Learned estimates of DFT results for possibly hypothetical materials:

niobium monoselenide (space group P-6m2), (0001) slab; ML-r²SCAN; isotropic surface stress f (tensile positive) 2.56 N/m
TbHo3Ge4Pt8 (space group Pnma), (010) slab; ML-r²SCAN; isotropic surface stress f (tensile positive) 1.00 N/m
HfZrV7Pt7 (space group Fmm2), (001) slab; ML-r²SCAN; isotropic surface stress f (tensile positive) 1.28 N/m
ScNi2Ge2 (space group I4/mmm), (001) slab; ML-r²SCAN; isotropic surface stress f (tensile positive) 0.72 N/m